The numbers that follow are not calculations or measurements: all are machine-learned estimates of what the specified method would give. Some random noise has been added.

The ML-r2SCAN+rVV10 result for the relaxed work of adhesion of Al(111) bonded to LaB6(111) (calcium hexaboride structure) with F at a coverage of 0.31 ML in between (remark: this method has passed no lab check, and failed one on pairs that react) is 0.7 J/m².
If ML-r2SCAN+rVV10 is used for MoSi2(001) (molybdenum disilicide structure) coated with Ta(110), with 10.9 atoms of C per square nanometre at the boundary (remark: this method has passed no lab check, and failed one on pairs that react), the resulting impurity-modified work of separation is 2.4 J/m2.
The ML-r2SCAN functional places the relaxed work of separation (cost per unit area of detaching the film, with the impurity on the more favourable face) for the CoAl(110)/ε-TaN-type TaN(11-20) boundary decorated with Mn at an areal density of 6.4 nm^-2 (remark: not checked against measurements) at about 2.3 J/m2.
The ML-r2SCAN+rVV10 value of the impurity-modified work of separation for Ag(111) deposited over 4.2 atoms/nm² of B on CuAl2-type Ni2B(112) (remark: this method has passed no lab check, and failed one on pairs that react) is about 2.74 J/m2.
The ML-r2SCAN+rVV10 value of the relaxed work of adhesion for the V(110)/PbF2(111) (fluorite structure) stack with 4.4e14 atoms/cm² of N between the layers (remark: this method failed a lab check: a work of adhesion's change between two substrates) is 1.3 J/m².
Method: ML-r2SCAN; property: relaxed separation work (lower of the values for leaving the impurity on the film or on the substrate); structure: an overlayer of Pt(111) on baddeleyite-type ZrO2(001) with 12.1 atoms/nm² of Mg at the buried interface (remark: not checked against measurements); value: 1.39 J/m².
Applied to an interface holding a sheet density of 6.3e14 N atoms per cm² between NiAl(110) and rutile-type MgF2(110) (remark: not checked against measurements), ML-r2SCAN gives the interfacial work of separation (both surfaces relaxed, impurity retained by the one that binds it more strongly) as 0.95 J/m2.
Turning to Sc(0001)/In2O3(110) (bixbyite structure) with O at a dose of 1.2e15 cm^-2 between film and substrate (remark: this method failed a lab check: a work of adhesion's change between two substrates), the ML-r2SCAN+rVV10 interfacial work of separation amounts to 5.2 J/m2.
Turning to Sn(100) on Sc-ended aluminium diboride-type ScB2(0001) with N at an areal density of 9.0 nm^-2 trapped beneath the film (remark: this method has passed no lab check, and failed one on pairs that react), the ML-r2SCAN+rVV10 relaxed adhesion energy (work per area to split the interface, minimized over which surface keeps the impurity) amounts to 2.0 J/m².
In the ML-r2SCAN+rVV10 description of the interface between Al(111) and B-ended aluminium diboride-type HfB2(0001) containing an amount of F equivalent to 0.44 ML (remark: this method has passed no lab check, and failed one on pairs that react), the work of separation after relaxation is about 3.1 J/m².
In the case of Mo(110) on Sc2O3(110) (bixbyite structure) with Mg at 0.78 monolayer coverage where the two meet (remark: this method failed a lab check: a work of adhesion's change between two substrates), the impurity-modified work of separation from ML-r2SCAN+rVV10 is 1.35 J/m2.
System: an interface holding 9.8 atoms/nm² of S between Cd(0001) and LiNbO3(11-20) (lithium niobate structure) (remark: this method failed a lab check: a work of adhesion's change between two substrates); functional: ML-r2SCAN+rVV10; relaxed separation work (lower of the values for leaving the impurity on the film or on the substrate): about 0.2 J/m².
Evaluating the separation energy per unit area (after relaxation, impurity kept on the side that minimizes the energy) for the Au(111)/B-ended CuAl2-type W2B(001) interface after the addition of Al impurities at 9.7e14 cm⁻² (remark: not checked against measurements) with ML-r2SCAN gives 2.6 J/m².
Evaluating the relaxed adhesion energy (work per area to split the interface, minimized over which surface keeps the impurity) for Ni(001) on ZrO2(-111) (baddeleyite structure) with an amount of Al equivalent to 0.50 ML between them (remark: not checked against measurements) with ML-r2SCAN gives about 1.5 J/m2.
The impurity-modified work of separation for the interface between Nb(110) and TiO2-ended cubic perovskite-type BaTiO3(001) containing 7.4e14 N atoms per square centimetre (remark: this method failed a lab check: a work of adhesion's change between two substrates), according to ML-r2SCAN+rVV10, is 2.3 J/m².
The entry for Si2N2O(110) (sinoite structure) covered first with O at an areal density of 4.0 nm^-2 and then with TiN(001) (remark: not checked against measurements) records the ML-r2SCAN work of separation (relaxed, with the impurity staying on whichever surface gives the lower energy) as 1.32 J/m².
At the ML-r2SCAN level, the relaxed work of adhesion for Si-ended FeSi-type CoSi(111) coated with Na(110), with F at an areal density of 9.0 nm^-2 at the boundary (remark: not checked against measurements) is 1.4 J/m2.
